ML-r2SCAN gives Zn3Fe2Rh3 [P4/mmm] a volume of 13.3 A^3/atom. ML-r2SCAN+U predicts that Ti$_5$Al$_4$Sn$_5$O$_{26}$ [P4$_2$nm] has a Poisson ratio (ν) of 0.283. ML-r2SCAN gives ZnAl$_2$SnSb$_4$ [P$\bar{4}$2m] an elastic tensor component C$_{33}$ of 81 GPa. ML-r2SCAN gives Sr$_2$Pt$_3$InAl$_4$ [P$\bar{4}$m2] an imaginary part of the dielectric function at 633 nm of 15.5. ML-r2SCAN+rVV10 predicts that Y3BiSe2 [Immm] has a modulus of elasticity of 102 GPa. ML-r2SCAN+rVV10 shifted to the HSE06 gap predicts that As$_3$H$_7$NS [P2$_1$2$_1$2$_1$] has a maximum theoretical PV efficiency for a 0.5-micrometer-thick absorber (direct absorption only) of 1.9 %. ML-r2SCAN predicts that Mg$_3$H$_7$WC$_3$N$_5$ [Ima2] has a band gap pressure coefficient of -25 meV/GPa. ML-r2SCAN+rVV10 predicts that B$_{14}$H$_{20}$CoN$_{10}$O$_8$ [P$\bar{1}$] has an energy difference from the first conduction band to the next with the same spin of 0.85 eV. ML-r2SCAN+rVV10 gives amorphous SiB$_{0.24}$C$_{0.24}$N$_{0.52}$ (mass density 2.835 g cm⁻³) (remark: a learned potential made the glass; the potential biases the coordination) an average coordination number of 3.7. ML-r2SCAN gives C$_{32}$H$_{32}$N$_2$ [P4$_2$/mmc] (300 K) a heat-capacity-weighted phonon–phonon linewidth in per cent of frequency of 4.36. ML-r2SCAN gives Sm$_2$Mg$_2$IrIn$_6$ [P4/mmm] an ε″ (interband, 1.5 eV) of 28.6. ML-r2SCAN gives NdAlO$_3$ [Pnma] a phonon free energy at 100 K of 70.8 meV per atom.